formula	space group	system	method	remark	result
K2NaSb3Te3O18	P1	(100) surface	an ML model of the study of adsorption in HSE06 (starting from r2SCAN's structures)	-	adsorption energy of N by HSE06 1.86 eV
monolayer InSe on graphite	-	-	ML-r2SCAN+rVV10 with HSE06 band edges	this method failed a lab check	electron barrier 0.45 eV
Co4LaB4	P42/n	(110) surface plane	ML-DFT-r2SCAN	-	adsorption energy of OH by r2SCAN -1.90 eV
Ru2RbO6	Cm	-	ML-DFT-r2SCAN	-	shear modulus 50 GPa
Nb2Ca3O8	Cmce	(010) surface plane, from the bulk band edges	ML-DFT-r2SCAN	-	ionization energy 7.33 eV
Ru2Ti2Rb3Cl13	I212121	-	ML-DFT-HSE06	-	electronic permittivity 3.52
Ga2Se5	C2/c	Ga and Se on each other's sites, charge: 0	ML-r2SCAN+rVV10	-	energy to exchange two nearby atoms 2.51 eV
Ru (0001)/M′-fergusonite-type YTaO4 (010) stack	-	-	ML-r2SCAN+rVV10 with HSE06 band edges	-	electron barrier 1.28 eV
ZrScAgSe4	Imma	(121) surface plane	ML-DFT-r2SCAN	-	surface energy 0.51 J/m2
RbMnO5As	Pna21	-	ML-r2SCAN+U	-	bulk modulus 78 GPa
Ag2SiO3 (001)/Bi12GeO20 (110) interface	-	-	ML-r2SCAN+rVV10	this method failed a lab check	work of separation 1.17 J/m²
In3As2P	Cmc21	-	ML-HSE06+D3	-	formation energy -0.30 eV/atom
P63/mmc MoS2(0001) on P4/nmm ThOTe(001)	-	-	ML-r2SCAN+rVV10 with HSE06 band edges	-	valence offset (film less substrate) -0.25 eV
glassy As31Ge10In29Se30	-	-	ML-r2SCAN+rVV10	a learned potential made the glass	Young's modulus 38.6 GPa
amorphous In64Al20Sn16 oxide	-	-	ML-r2SCAN+rVV10	a learned potential made the glass	density 6.24 g/cm³
Na(110) on Nb2C(01−12) (anti-CdI2 structure)	-	-	ML-r2SCAN+rVV10	this method failed a lab check	work of separation 1.26 J/m²
LiF (100)/BaSrTi2O6 (100) [perovskite (110)]	-	-	ML-r2SCAN+rVV10 with HSE06 band edges	-	valence offset (film less substrate) -2.86 eV
La6Pb8OF32	R-3	-	ML-DFT-r2SCAN	-	estimated band gap 4.76 eV
NiCoCr	Imm2	(100) surface plane	ML-DFT-r2SCAN	-	surface energy 2.47 J/m2
Li2TiS3	R-3	-	ML-DFT-HSE06	-	static dielectric constant 44.3
PdTl2ZnF6	I4/mmm	-	ML-r2SCAN+U	-	mean electron effective mass 1.43 m_e
crystalline Zr3Mo/ZrO2 interface	-	-	ML-DFT-r2SCAN	a learned potential made the glass; this method failed a lab check	effective work function 3.60 eV
TaS2 (0001)/Ti2InN (0001) interface	-	-	ML-r2SCAN+rVV10	this method failed a lab check	work of separation 3.53 J/m²
RhCr2Sr3	P-3m1	-	ML-DFT-r2SCAN	-	plasma frequency 2.13 eV